Surrogate-model predictions

At the surrogate r2SCAN+rVV10 level, Ta2Se(001) deposited on ScNi2(111) shows a work per unit area to separate the interface into two free surfaces of 1.37 J/m2. According to surrogate r2SCAN+rVV10, ZrRu(111) deposited on zinc-blende BN(111)B (remark: this method failed a lab check: work of separation) has a work per unit area to separate the interface into two free surfaces of 4.35 J/m2. According to surrogate r2SCAN+rVV10, Fe(111) deposited on Ag(100) has a work per unit area to separate the interface into two free surfaces of 2.35 J/m2. At the surrogate r2SCAN+rVV10 level, Ti3Se4(10-10) deposited on TaTe4(100) shows a work per unit area to separate the interface into two free surfaces of 0.94 J/m2.